Estimates, from a fitted model

# ML-estimated enthalpy of formation ΔH_f [eV per atom]
OsScPr4 (space group F-43m, No. 216) is -0.20
F4Mg is -2.26
Rb5As8 is -0.46
As0.44Si0.56 is -0.12
dipotassium diselenide is -1.10
CdNa2O2 is -1.45
LuAl is -0.45
B2BaIr2O8 is -1.98